Properties predicted by machine learning:

Calculations on the InxGa1−xP (x = 0.125)/Al0.3125Ga0.6875As0.1875P0.8125 heterojunction on a (001) GaAs substrate with ML-HSE06 + SOC (remark: this method failed a lab check) yield a valence-band edge of the first layer above that of the second layer of 0.08 eV.